Approximate values from a learned model for materials that may not exist (not simulated directly):

Crystal  Symmetry  Method  Spacing between the uppermost valence band and the next one of like spin [eV]
Ca₃Ni₂Ge₃F₁₆  #84  ML-r2SCAN+U  0.008